Ge(110) covered by CaSnF6(01-12), fit 2
functional: ML-r²SCAN+rVV10 with HSE06 band edges
hole barrier from CaSnF6 into Ge: -6.88 eV

interface of AlSb0.375P0.625 with Si0.6875Ge0.1875Sn0.125, coherently strained to (001)-oriented Si0.5Ge0.5
functional: ML-HSE06+SOC
remark: this method failed a lab check
electron barrier from AlP0.625Sb0.375 into Si0.6875Ge0.1875Sn0.125: -0.01 eV

CdCo2O4 [P4122]
functional: ML-r²SCAN, quasi-harmonic to first order
r²SCAN orientation-averaged coefficient of linear thermal expansion at room temperature: 6.8 10⁻⁶/K

Y3Fe10Si3Pd5 [P63/mmc]
functional: ML-DFT (r2SCAN)
plasma frequency: 2.48 eV

hexagonal RbCrO2 [P63/mmc]
functional: ML-DFT (r2SCAN)
G-modulus: 72 GPa

SnO monolayer on a Rh(111) electrode
functional: ML-r²SCAN+rVV10
work of separation without relaxation: 2.33 J/m^2

NaI(100) covered by SiO2(100) [P41212]
functional: ML-r²SCAN+rVV10 with HSE06 band edges
hole barrier from SiO2 into NaI: -2.68 eV

β-AlIn0.25Ga0.75O3/β-AlGaO3 on β-In0.25Ga1.75O3(001)
functional: an ML model of a dielectric-dependent hybrid+SOC
remark: this method failed a lab check
electron barrier from β-AlIn0.25Ga0.75O3 into β-AlGaO3: 0.30 eV

a-TaDyO4–GaN interface
functional: ML-r²SCAN with hybrid band edges
remark: a learned potential made the glass; this method failed a lab check; 4f levels left out
electron barrier from GaN into TaDyO4: 1.61 eV

K3NaTl2Zn3I12 [C2/m]
functional: ML-r²SCAN+rVV10
effective mass of a hole (m*_h): 2.00 m0

orthorhombic Be5WSe7S [P212121]
functional: ML-DFT (r2SCAN)
effective mass of a hole (m*_h): 0.99 m0

monoclinic CuCdAuSiSe2S2 [P21]
functional: ML-HSE06+D3
estimated band-gap energy: 2.26 eV

a-Ti0.6Be0.4O1.6–Si interface
functional: ML-r²SCAN with hybrid band edges
remark: a learned potential made the glass; this method failed a lab check
electron barrier from Si into Ti0.6Be0.4O1.6: 0.30 eV

interface of β-Ga0.75Al1.25O3 with β-Ga1.25Al0.75O3, coherently strained to (001)-oriented β-Al1.5Ga0.5O3
functional: an ML model of a dielectric-dependent hybrid+SOC
remark: this method failed a lab check
hole barrier from β-Al1.25Ga0.75O3 into β-Al0.75Ga1.25O3: -0.14 eV

tetragonal Sc3As2Te [I4/mmm]
functional: ML-DFT (r2SCAN)
estimated band-gap energy: 0.00 eV

orthorhombic Nb3TlSn5Se9 [Immm]
functional: ML-r²SCAN+rVV10
estimated band-gap energy: 0.00 eV